Estimates, from a fitted model

Columns: ML-estimated band gap [electron volts]; ML-estimated formation enthalpy [eV/atom]; ML-estimated total thermal conductivity [W/m·K]; ML-estimated highest phonon frequency [wavenumbers]; ML-estimated melting temperature [K]
K0.85Cs0.15Ca4B3O9 | 5.77 -3.1 2.21 1309 1689
Rb2SnI4.76Cl1.24 | 1.58 -1.2 0.421 220 691
AlSn5HO12 | 4.08 -2.0 5.01 1297 1681
ZnCl0.8I1.2 (I41/acd, tetragonal) | 4.78 -1.0 0.94 286 645
Y3WCl0.75Br2.25O6 | 3.44 -3.0 1.61 818 1620
Cs2HgS2(H2O)2 | 2.95 -0.9 0.64 2345 618
AgLaSe4Zn2 | 1.65 -1.1 0.78 222 1368
AlLa3O1.4S5.6Ti | 0.88 -2.4 1.09 585 1793
NaYb0.92Ag0.08Se2 | 1.70 -1.7 1.44 185 1452
Ba2.1Sr4.9B3O9F5 | 5.53 -3.4 1.66 1322 1686
LaGa0.2Fe0.8O3 | 2.28 -2.9 4.00 682 1919
YGdO3 | 5.80 -3.9 2.88 619 2485
Bi6IK3S10 | 1.10 -0.64 0.61 270 1042
Al0.89In0.11As0.56Sb0.44 | 1.58 -0.40 7.3 375 1353
Pr2(MoO4)3 | 3.58 -2.6 2.08 934 1396
Sn0.8Zr0.2O2 | 4.15 -2.3 24.7 791 2085
CuGeS0.4Se0.6 | 1.11 -0.23 2.85 304 887
Tb2GePtS7 | 1.70 -1.3 1.66 411 1437
Ga0.9Hg0.1Sb0.89Te0.11 | 0.62 -0.22 3.01 240 887
Cu2Zn0.82Cd0.18SnS4 (I-4) | 1.48 -0.59 3.56 355 1268
V2PbSe6 | 0.52 -0.59 1.12 315 1121
Cd3As1.4P0.6 | 0.18 -0.16 1.56 287 1037
HKO6P2 | 7.57 -2.3 1.56 1923 762
Li0.03Zn0.9Ge1.1B0.97N3 | 3.84 -0.58 9.9 1098 1578
Sm2FeRuO6 | 0.85 -2.6 3.13 651 1864
AgAlSeO | 2.32 -1.4 1.08 721 1344
Rb0.94K0.06LuSe2 | 3.21 -1.9 2.15 187 1718
GaLa3O6 | 5.09 -3.4 2.80 650 2190
Mg4Bi6O13 | 2.78 -1.8 2.12 652 1324
Sn0.8Co0.2S2 | 1.59 -0.48 1.95 365 1025
MnBi1.2Sn0.8Se4 | 0.54 -0.51 0.82 199 1047
CsSmZnTe2.7S0.3 | 1.75 -1.3 0.68 227 1359